Neural-network predictions for known or invented materials (not simulated directly)

Task: estimate the ML-r²SCAN result for PdCu2Te (space group I4/mmm).
Answer: phonon-limited resistivity at 300 K 39.2 μΩ cm

Q: What does ML-r²SCAN give for NbSb₂ (space group C2/m)?
A: The phonon-limited resistivity at 300 K is 58 μΩ cm.

Q: What does ML-r²SCAN give for Ti₃Co (space group P-3m1)?
A: The phonon-limited resistivity at 300 K is 96 μΩ cm.

Q: What does ML-r²SCAN give for Co₃Ni₃C (space group P-31m)?
A: The phonon-limited resistivity at 300 K is 35.3 μΩ cm.

Task: estimate the ML-PBEsol result for Ni₇Pd (space group Fm-3m).
Answer: phonon-limited resistivity at 300 K 2.76 μΩ cm

Task: estimate the ML-r²SCAN result for Mg6In2N (space group P4/mmm).
Answer: phonon-limited resistivity at 300 K 13.7 μΩ cm

Task: estimate the ML-r²SCAN result for Ti₈MnSi₂Sn₂C₅ (space group Immm).
Answer: phonon-limited resistivity at 300 K 35.6 μΩ cm

Task: estimate the ML-PBEsol + SOC result for La₃Sc₂ZnNi₁₁As₂ (space group P4/mmm).
Answer: phonon-limited resistivity at 300 K 54 μΩ cm

Q: What does ML-PBEsol + SOC give for Ru₂Al₉ (space group P2₁/c)?
A: The phonon-limited resistivity at 300 K is 72 μΩ cm.

Q: What does ML-r²SCAN give for SmPdCa (space group P-62m)?
A: The phonon-limited resistivity at 300 K is 91 μΩ cm.

Q: What does ML-r²SCAN give for BaTb3Si4GePt6 (space group P21/m)?
A: The phonon-limited resistivity at 300 K is 45.1 μΩ cm.

Task: estimate the ML-PBEsol + SOC result for In₂TiN (space group R-3).
Answer: phonon-limited resistivity at 300 K 24.0 μΩ cm

Task: estimate the ML-PBEsol + SOC result for Ti3TaN4 (space group Pm-3m).
Answer: phonon-limited resistivity at 300 K 17.4 μΩ cm

Q: What does ML-r²SCAN give for Zr₂NbC₃ (space group P-3m1)?
A: The phonon-limited resistivity at 300 K is 28.6 μΩ cm.

Q: What does ML-r²SCAN give for La₃In₂Al₄ (space group C2/m)?
A: The phonon-limited resistivity at 300 K is 55 μΩ cm.

Task: estimate the ML-PBEsol result for Na₂N (space group P4/nmm).
Answer: phonon-limited resistivity at 300 K 8.3 μΩ cm

Task: estimate the ML-r²SCAN result for LaIrSb (space group Pnma).
Answer: phonon-limited resistivity at 300 K 102 μΩ cm

Q: What does ML-r²SCAN give for ScPd₃In₂ (space group Amm2)?
A: The phonon-limited resistivity at 300 K is 20.0 μΩ cm.

Q: What does ML-r²SCAN give for ordered HfGe₀.₅Si₀.₅ (space group P2₁/m)?
A: The phonon-limited resistivity at 300 K is 21.5 μΩ cm.

Q: What does ML-r²SCAN give for Zr₃Nb₈ (space group R-3)?
A: The phonon-limited resistivity at 300 K is 103 μΩ cm.

Task: estimate the ML-r²SCAN result for NiCu₄P₂ (space group I4/m).
Answer: phonon-limited resistivity at 300 K 25.6 μΩ cm

Task: estimate the ML-r²SCAN result for PuMnSnIr (space group Immm).
Answer: phonon-limited resistivity at 300 K 111 μΩ cm

Task: estimate the ML-r²SCAN result for BaZnIn (space group C2/m).
Answer: phonon-limited resistivity at 300 K 75 μΩ cm

Task: estimate the ML-r²SCAN result for Mn₄Mg₃ (space group P6/mmm).
Answer: phonon-limited resistivity at 300 K 45.4 μΩ cm